{"formula": "AgGaIn₂Se₄", "sg": "I4̄2m, #121", "xc": "ML-r2SCAN+rVV10 and r2SCAN", "max. thickness-mode k² [%]": 0.41}
{"formula": "CrLi₃N₃", "sg": "P6₃/mmc, #194", "xc": "ML-hybrid DFT (HSE06)", "estimated smallest valence-to-conduction band separation at the same k-point [eV]": 2.16}
{"formula": "Pt3CrO6", "sg": "Ia-3", "xc": "ML-DFT (r2SCAN)", "E_coh per atom [eV atom⁻¹]": 4.63}
{"formula": "sodalite-type Al₃ClLi₄O₁₂Si₃", "xc": "ML-DFT (r2SCAN)", "phonon free energy at 50 K [meV per atom]": 90.1}
{"formula": "Al₂Ir₄MgNi", "sg": "P4/mbm, #127", "xc": "ML-DFT (r2SCAN)", "largest local spin moment inside an integration sphere [Bohr magnetons]": 1.17}
{"formula": "Ag₃Cu₄PdSr₂", "sg": "P4̄m2, #115", "xc": "ML-DFT (r2SCAN)", "reflectivity (650 nm) [%]": 65.9}
{"formula": "Ag₂AuCu₄Mn₄N", "sg": "P6̄2m, #189", "xc": "ML-DFT (r2SCAN)", "r.m.s. Fermi speed [×10⁵ m/s]": 4.03}
{"formula": "K4AlHg2F13", "sg": "P42", "xc": "ML-DFT (r2SCAN)", "m*_h,∥c [m_e]": 15.7}
{"formula": "As₄Cu₅Na₄O₁₇", "sg": "Fmmm, #69", "xc": "ML-r2SCAN+U", "elastic constant C44 [GPa]": 32.3}
{"formula": "Ni4GaGeSi2", "sg": "Pm", "xc": "ML-r2SCAN+rVV10", "reflectivity (550 nm) [%]": 51.7}
{"formula": "Ag₃CaHfO₁₂Ta₃", "sg": "R3c, #161", "case": "at 300 K", "xc": "ML-DFT (r2SCAN)", "off-diagonal contribution to lattice thermal conductivity in percent": 39.8}
{"formula": "BaCsCuO₂", "sg": "Pnma, #62", "xc": "ML-DFT (r2SCAN)", "hydrostatic pressure coefficient of the energy gap [meV/GPa]": 27}
{"formula": "In₃Ni₂Zn₇", "sg": "R3̄m, #166", "xc": "ML-DFT (r2SCAN)", "largest intraband plasma frequency [eV]": 5.78}
{"formula": "Cs3Zn2F7", "sg": "I4/mmm", "case": "(100) surface, from the bulk band edges", "xc": "ML-hybrid DFT (HSE06)", "EA [eV]": 0.57}
{"formula": "Ag₈Hf₂SSe₇", "sg": "I4̄2m, #121", "case": "at 300 K", "xc": "ML-r2SCAN+rVV10", "lattice thermal conductivity along the c axis [W m-1 K-1]": 0.38}
{"formula": "Cr(110) deposited on Si-ended La₂SiO₅(010)", "xc": "ML-r2SCAN+rVV10", "equilibrium interfacial distance d_0 [Å]": 1.41}